Estimates only: a machine-learned model predicted what each named method would give, and no value below is a calculation or measurement. Some random noise has been added.

Applied to the titanium aluminide (101)-on-PtCoO2(01-12) (delafossite type) interface carrying 0.80 ML of H (remark: not checked against measurements), ML-r2SCAN meta-GGA gives the impurity-modified work of separation as about 1.4 J/m².
Based on ML-r2SCAN meta-GGA, the impurity-modified work of separation for a film of cadmium(0001) on V-terminated SrVO3(001) (cubic perovskite type) with a sheet density of 1.1e15 H atoms per cm² at the interface (remark: not checked against measurements) is estimated at about 0.0 J/m².
For the sodium(110)/zirconia(101) (tetragonal zirconia structure) junction incorporating B impurities at 5.3e14 cm⁻² (remark: not checked against measurements), the work of separation expected from ML-r2SCAN meta-GGA is about 0.9 J/m².
Modelling an overlayer of tin(100) on niobium pentoxide (111) (B-type pentoxide type) with 0.80 ML of F at the buried interface (remark: not checked against measurements) with ML-r2SCAN meta-GGA, one finds that the interfacial work of separation (both surfaces relaxed, impurity retained by the one that binds it more strongly) is about 0.80 J/m².
For iron(110) on PdCoO2(01-12) (delafossite type) with Cl at 0.20 monolayer coverage between them (remark: this method has passed no lab check, and failed one on pairs that react), the work of separation after relaxation at the ML-r2SCAN+rVV10 level of theory is 0.85 J/m².
Evaluating the interfacial work of separation for the platinum(111)/lithium metasilicate (100) (lithium metasilicate type) boundary decorated with S at a coverage of 0.60 ML (remark: this method failed a lab check: a work of adhesion's change between two substrates) with ML-r2SCAN+rVV10 gives 0.36 J/m².
We report the ML-r2SCAN meta-GGA work of separation (relaxed, with the impurity staying on whichever surface gives the lower energy) for the indium(101)/dimolybdenum nitride (100) (anti-anatase type) boundary decorated with 4.5e14 C atoms per square centimetre (remark: not checked against measurements) as 0.3 J/m².
With exchange and correlation described by ML-r2SCAN meta-GGA, the relaxed work of separation (impurity left on the energetically preferred surface) for the ruthenium(0001)/germanium dioxide (0001) (quartz structure) boundary decorated with O at 9.5 atoms per nm² (remark: not checked against measurements) is 0.05 J/m².
The ML-r2SCAN meta-GGA data give the work of separation for palladium(111) in contact with lanthanum oxide (0001) (A-type sesquioxide type) across an interface containing Al impurities at 1.9e14 cm⁻² (remark: not checked against measurements) as about 1.1 J/m².
